Surrogate-model predictions

Task: estimate the surrogate r2SCAN result for Ta_Zn–V_Zn pair with charge -2 in ZnTe in F-43m (zinc-blende).
Answer: migration barrier 1.45 eV

Task: estimate the surrogate r2SCAN result for vacancy-assisted Ta on C sites (with V_C) [0] in SiC in F-43m (3C).
Answer: migration energy 5.17 eV